Output of a DFT surrogate (not simulated directly).

Calculations on melt-quenched amorphous Si0.8La0.15Al0.05O0.76N0.76 with ML-r2SCAN+rVV10 (remark: a learned potential made the glass) yield a Young's modulus of 137 GPa.
With ML-r2SCAN+rVV10, we obtain for melt-quenched amorphous Si40Ge29Se31 (remark: a learned potential made the glass) a Young's modulus of 60 GPa.
With ML-r2SCAN+rVV10, we obtain for melt-quenched amorphous Hf13In5Se82 (remark: a learned potential made the glass) a Young's modulus of 20.5 GPa.
With ML-r2SCAN+rVV10, we obtain for melt-quenched amorphous 51.3ZnO-24.6WO3-17.1GeO2-7Ga2O3 (mol%) (remark: a learned potential made the glass) a Young's modulus of 64 GPa.
With ML-r2SCAN+rVV10, we obtain for melt-quenched amorphous Ge73Te27 (remark: a learned potential made the glass) a Young's modulus of 50.3 GPa.
With ML-r2SCAN+rVV10, we obtain for melt-quenched amorphous Bi0.58Al0.42O0.719N0.521 (remark: a learned potential made the glass) a Young's modulus of 77 GPa.
Calculations on amorphous Al64B30Ba6 oxide with ML-r2SCAN+rVV10 (remark: a learned potential made the glass) yield a Young's modulus of 100 GPa.
With ML-r2SCAN+rVV10, we obtain for melt-quenched amorphous 36.2Ga2O3-46.2ZnO-17.7K2O (mol%) (remark: a learned potential made the glass) a Young's modulus of 65 GPa.
Calculations on melt-quenched amorphous 70.9Al2O3-29.1HfO2 (mol%) with ML-r2SCAN+rVV10 (remark: a learned potential made the glass) yield a Young's modulus of 160 GPa.
Calculations on melt-quenched amorphous Nb20Si10S70 with ML-r2SCAN+rVV10 (remark: a learned potential made the glass) yield a Young's modulus of 22.0 GPa.
With ML-r2SCAN+rVV10, we obtain for melt-quenched amorphous 51.1ZrO2-26.6MgO-16TiO2-6.4Ta2O5 (mol%) (remark: a learned potential made the glass) a Young's modulus of 128 GPa.
With ML-r²SCAN, we obtain for melt-quenched amorphous P60Ta28Au12 (remark: a learned potential made the glass; the modulus is about 15% above a fully relaxed glass's) a Young's modulus of 105 GPa.